Estimated by a model fitted to DFT

crystal  space group  system  method  result
tetragonal strontium titanium trioxide  I4/mcm, no. 140  complex of a tungsten substitutional on titanium and a beryllium substitutional on strontium  estimated HSE06  E_bind (positive if bound) for Be_Sr× + W_Ti× → (Be_Sr–W_Ti)× 0.21 eV
anatase (titanium(IV) oxide)  -  complex of a selenium substitutional on oxygen and a phosphorus substitutional on titanium  ML-HSE06  E_bind (positive if bound) for P_Ti• + Se_O•••••• → (P_Ti–Se_O)••••••• 0.44 eV
4H-SiC  P63mc  N on Si's site next to S on C's site  ML-predicted HSE06  E_bind (positive if bound) for neutral pair from neutral constituents 3.06 eV
C  Fd-3m  Ru on C's site next to interstitial H  ML-HSE06  E_bind (positive if bound) for Ru_C•• + Hᵢ× → (Ru_C–Hᵢ)•• 0.85 eV
elemental silicon (Si)  -  complex of an interstitial nickel atom and an interstitial nickel atom  ML-predicted HSE06  E_bind (positive if bound) for Fermi energy at the valence band edge 0.12 eV
HfSiO4  I41/amd  C on O's site next to Ga on Si's site  ML-HSE06  E_bind (positive if bound) for Fermi energy at mid-gap 0.28 eV
aluminium arsenide (AlAs)  -  complex of an interstitial cobalt atom and a magnesium substitutional on aluminum  estimated HSE06  E_bind (positive if bound) for Mg_Al′ + Coᵢ• → (Mg_Al–Coᵢ)× 0.58 eV
β-gallium sesquioxide  -  complex of a phosphorus substitutional on gallium and a copper substitutional on gallium  surrogate HSE06  E_bind (positive if bound) for Cu_Ga× + P_Ga•• → (Cu_Ga–P_Ga)•• 0.48 eV
germanium (Ge)  -  complex of an interstitial manganese atom and a lattice vacancy  ML-HSE06  E_bind (positive if bound) for Fermi energy at the conduction band edge 2.39 eV
monoclinic HfO2  P21/c  Si on Hf's site next to interstitial Na  ML-estimated HSE06  E_bind (positive if bound) for Si_Hf′ + Naᵢ• → (Si_Hf–Naᵢ)× 1.07 eV
m-zirconium(IV) oxide  -  complex of an interstitial nickel atom and a chlorine substitutional on oxygen  ML-predicted HSE06  E_bind (positive if bound) for Cl_O• + Niᵢ•• → (Cl_O–Niᵢ)••• -0.06 eV
zinc-blende Si₀.₅Ge₀.₅  F4̄3m, no. 216  complex of a tantalum substitutional on germanium and a boron substitutional on germanium, an ordered alloy  ML-estimated HSE06  E_bind (positive if bound) for neutral pair from neutral constituents 1.42 eV